Values estimated by a neural network for real and hypothetical materials (not simulated directly)

| Formula | Functional | Remark | ΔV_T [V] |
|---|---|---|---|
| amorphous SiO₂/HfO₂ stack with an oxide layer whose cations are 75% gadolinium and 25% lead | ML-r2SCAN | a learned potential made the glass; this method failed a lab check; the HfO2 is largely crystalline | -0.594 |
| amorphous SiO2/HfO2 with an oxide layer of 50% Nb and 50% Sr | ML-r2SCAN | a learned potential made the glass; this method failed a lab check; the HfO2 is largely crystalline | -0.678 |
| amorphous SiO₂/HfO₂ stack with an oxide layer whose cations are 75% gallium and 25% samarium | ML-r2SCAN | a learned potential made the glass; this method failed a lab check; the HfO2 is largely crystalline | -0.084 |
| amorphous SiO₂/HfO₂ stack with an oxide layer whose cations are 50% tin and 50% scandium | ML-r2SCAN | a learned potential made the glass; this method failed a lab check; the HfO2 is largely crystalline | -0.101 |
| amorphous SiO2/HfO2 with an oxide layer of 50% Mg and 50% Sc | ML-r2SCAN | a learned potential made the glass; this method failed a lab check; the HfO2 is largely crystalline | -0.256 |
| amorphous SiO₂/HfO₂ stack with an oxide layer whose cations are 50% boron and 50% thorium | ML-r2SCAN | a learned potential made the glass; this method failed a lab check; the HfO2 is largely crystalline | -0.330 |
| amorphous SiO₂/HfO₂ stack with an oxide layer whose cations are 50% cerium and 50% promethium | ML-r2SCAN | a learned potential made the glass; this method failed a lab check; the HfO2 is largely crystalline | -0.506 |
| amorphous SiO2/HfO2 with an oxide layer of 50% Mg and 50% Po, at 10.9×10¹⁴ cations/cm² | ML-r2SCAN | a learned potential made the glass; this method failed a lab check; the HfO2 is largely crystalline | -0.691 |
| amorphous SiO₂/HfO₂ interface with 10.9×10¹⁴ cations per cm² (50% Ba, 50% La) added as an oxide layer | ML-r2SCAN | a learned potential made the glass; this method failed a lab check; the HfO2 is largely crystalline | -1.063 |
| amorphous SiO₂/HfO₂ stack with an oxide layer whose cations are 75% dysprosium and 25% zirconium | ML-r2SCAN | a learned potential made the glass; this method failed a lab check; the HfO2 is largely crystalline | -0.311 |
| amorphous SiO2/HfO2 with an oxide layer of 75% V and 25% Sc | ML-r2SCAN | a learned potential made the glass; this method failed a lab check; the HfO2 is largely crystalline | -0.181 |
| amorphous SiO2/HfO2 with an oxide layer of 50% La and 50% Mo | ML-r2SCAN | a learned potential made the glass; this method failed a lab check; the HfO2 is largely crystalline | -0.442 |